Learned estimates of DFT results for materials that may not exist

amorphous Al58Ga24Sr9Hf9 oxide
functional: ML-r2SCAN+rVV10
remark: a learned potential made the glass
mass density: 4.46 g/cm^3

P41212 TeO2(100) on F-43m GaAs(100)
functional: ML-r2SCAN+rVV10 with HSE06 band edges
valence-band offset (TeO₂ minus GaAs): -2.35 eV

Ca10AlZn4Ag9 (R3m)
functional: ML-r2SCAN meta-GGA
heat of formation: -0.26 eV per atom

As₃₂Ge₁₃Se₄₀Te₁₅ glass
functional: ML-r2SCAN with HSE06's shift
remark: a learned potential made the glass; this method failed a lab check
estimated band gap energy by the Tauc method: 1.21 eV

TiP on AlP(110)
functional: ML-r2SCAN with HSE06 band edges
remark: this method failed a lab check
electron barrier height: 0.67 eV

PdRh₂Ir₃Pb₄Te₈ (P3̄, trigonal)
functional: ML-r2SCAN+rVV10
bulk modulus B0: 104 GPa

Ge₂₈Se₂₅Si₁₂Te₃₅ glass
functional: ML-r2SCAN+D3
remark: a learned potential made the glass
estimated bandgap without tail states: 1.25 eV

CaMn₂As₂ (P3̄m1, trigonal)
functional: ML-HSE06 hybrid DFT
estimated band gap Eg: 1.34 eV